Surrogate-model predictions

ML-r2SCAN+rVV10 gives the Rh(100)/NaN$_{3}$(01$\bar{1}$2) interface (remark: this method failed a lab check: work of separation) a work of separation of 0.91 J/m².
ML-r2SCAN+rVV10 predicts that the TiSe(10$\bar{1}$0)/V(100) interface has a work of separation of 2.87 J/m².